# Approximate values from a learned model for possibly hypothetical materials

Calculations on the V3Ge/Si(100) interface, with Ir segregated at the interface with ML-r²SCAN yield an interface energy of 0.45 J/m².

With ML-r²SCAN, we obtain for the Pd2Ga/InAlP2(110) interface an interface energy of 0.73 J/m².

Calculations on the Sc/Ge(100) interface with ML-r²SCAN yield an interface energy of -3.28 J/m².

With ML-r²SCAN, we obtain for the ZrGe2/β-Ga2O3(001) interface an interface energy of -0.94 J/m².

Calculations on the ZrRu/GaSb(100) interface with ML-r²SCAN yield an interface energy of 0.65 J/m².

With ML-r²SCAN, we obtain for CaGe2 on Cd2SeTe(110) an interface energy of -0.96 J/m².

With ML-r²SCAN, we obtain for Nb on O-terminated diamond(111) an interface energy of -5.68 J/m².

With ML-r²SCAN, we obtain for the LaPt2/α-Ga2O3(0001) interface an interface energy of -1.18 J/m².

Calculations on the HfN/c-BN(001) interface with ML-r²SCAN yield an interface energy of 2.77 J/m².

With ML-r²SCAN, we obtain for Zr3In on GaSb(001) an interface energy of -0.03 J/m².

With ML-r²SCAN, we obtain for the ErSb/InAlP2(001) interface an interface energy of 0.06 J/m².

With ML-r²SCAN, we obtain for the ErSb/GaN(000-1) interface an interface energy of 0.65 J/m².

Calculations on the LaIr2/Ge(111) interface with ML-r²SCAN yield an interface energy of 0.05 J/m².

Calculations on the Mo3S4/AlP(001) interface with ML-r²SCAN yield an interface energy of 0.87 J/m².

With ML-r²SCAN, we obtain for RhSi on InAs(110) an interface energy of 1.15 J/m².

With ML-r²SCAN, we obtain for the YPt2/ZnO(0001) interface an interface energy of -2.30 J/m².